Q: What does ML-DFT-r2SCAN give for Ca2Ni3AuBi4 (No. 115)?
A: The colour CIELAB (L*) is 72.2.

Task: estimate the ML-DFT-r2SCAN result for La6Sc3Ti2Tl3O6 (No. 123).
Answer: reflectance (dip in reflectance) 40.9 %

Q: What does ML-DFT-r2SCAN give for SrCdS2 (No. 1)?
A: The cohesive energy is 3.73 eV/atom.

Task: estimate the ML-r2SCAN+rVV10 result for Na6Li4Mg5I10Cl10 (No. 9).
Answer: hole mass (along c) 7.3 m_e

Task: estimate the ML-DFT-r2SCAN result for CaY2Au3 (No. 123).
Answer: plasmonic quality −ε1/ε2 at 633 nm 1.13

Task: estimate the ML-DFT-r2SCAN result for CrTa3CN3 (No. 156).
Answer: spin polarisation of current -15 %

Q: What does ML-DFT-r2SCAN give for V2MnCo5B2 (No. 127)?
A: The largest atomic moment is 3.34 μB.

Task: estimate the ML-DFT-r2SCAN result for NiTi3Sn2N2 (No. 156).
Answer: resistivity times mean free path 13.4 ×10⁻¹⁶ Ω m²